Properties predicted by machine learning for known or invented materials:

monoclinic Ba2Ni6PtZn (C2/m, No. 12) was studied in ML-DFT-r2SCAN, where its interband ε2 (3 eV) equals 10.5. Within ML-DFT-r2SCAN, rhombohedral Al3IrTaW (R-3m, No. 166) is found to have an interband ε2 (3 eV) of 14.0.